Surrogate-model predictions for materials that may not exist (not calculations)

At the ML-r2SCAN level, Y3Al5O12 in Ia-3d, #230 (at 300 K) shows an isochoric heat capacity of 2.7 MJ/(m³ K). At the ML-r2SCAN+rVV10 shifted to the HSE06 gap level, C5H11AsNiO7S in P21 shows an estimated onset above band gap of 0.06 eV.